| Formula | Symmetry | Case | Functional | Tunnelling percent of conductivity |
|---|---|---|---|---|
| GaVS₄ | P4̄2c | temp. 300 K | ML-r²SCAN+rVV10 | 2.9 |
| LiAgGa₂Te₄ | I4̄ | temp. 300 K | ML-r²SCAN+rVV10 | 2.7 |